LiErS<sub>2</sub> (space group P6<sub>3</sub>/mmc), interstitial Li (Li<sub>i</sub>) diffusion, ion charge: 1, path: the easiest by ML-HSE06 on a learned potential's paths → migration energy ΔE<sub>m</sub> 0.45 eV
amorphous Si<sub>0.8</sub>Ti<sub>0.13</sub>Zr<sub>0.07</sub>O<sub>2</sub> by ML-r2SCAN with HSE06's shift (remark: a learned potential made the glass; this method failed a lab check) → predicted E<sub>Tauc</sub> 5.01 eV
Y2GeTe4 (space group C2/m) by ML-r2SCAN → effective mass of electrons 0.36 m_0
Cu (space group Fm-3m), isolated Nb solute atom by ML-r2SCAN → impurity solution energy relative to its pure element 1.32 eV
Hf(P<sub>2</sub>S<sub>6</sub>)<sub>2</sub> (space group I4<sub>1</sub>/a), Hf-on-S antisite defect by ML-r2SCAN with HSE06 band edges (remark: further charges may be stable) → charge-state transition level (+/0) referenced to the VBM 1.82 eV
amorphous Al60Ga30Sn10 oxide by ML-r2SCAN+rVV10 (remark: a learned potential made the glass) → Young's modulus 147 GPa
BaLaBiO<sub>4</sub> (001) surface (space group Imma) by ML-r2SCAN → surface energy 0.48 J/m2
C<sub>12</sub>H<sub>15</sub>NO<sub>5</sub>S (space group P2<sub>1</sub>) by ML-HSE06 → predicted band gap E<sub>g</sub> 5.12 eV
Hg solute in Ag at 900 K by ML-r2SCAN → GB segregation free energy -0.12 eV
Ni<sub>2</sub>Pt<sub>9</sub>Zn (221) surface (space group P4/mmm) by ML-r2SCAN → WF 5.20 eV
amorphous Co<sub>0.63</sub>Ta<sub>0.31</sub>Hf<sub>0.06</sub> by ML-r2SCAN (remark: a learned potential made the glass; the modulus is about 15% above a fully relaxed glass's) → Young's modulus 159 GPa
C<sub>6</sub>H<sub>10</sub>N<sub>18</sub>O<sub>2</sub> (space group P-1), interstitial C, in the growth limit that most favours this defect by ML-r2SCAN with HSE06 band edges (remark: further charges may be stable) → ΔH<sub>f</sub> (E<sub>F</sub> = E<sub>VBM</sub> + E<sub>g</sub>/2) 3.41 eV
amorphous Si88Ta12 oxynitride with 18% N by an ML model of a learned potential → ρ 3.06 g/cm³
CsSbBr<sub>3</sub> (0001) surface (space group P-3) by ML-r2SCAN+rVV10 → valence band maximum below the vacuum level 5.06 eV
interface of NaNb<sub>0.75</sub>Ta<sub>0.25</sub>O<sub>3</sub> with CaSnO<sub>3</sub> grown on PbTiO<sub>3</sub>(001) by an ML model of a dielectric-dependent hybrid+SOC (remark: this method failed a lab check) → conduction band lineup (second layer measured from the first layer) 0.85 eV
Li<sub>5</sub>AgSe<sub>3</sub> (space group C2/c), migration of the Li vacancy, ion charge: 1, path: the easiest by ML-r2SCAN on a learned potential's paths → migration energy ΔE<sub>m</sub> 0.36 eV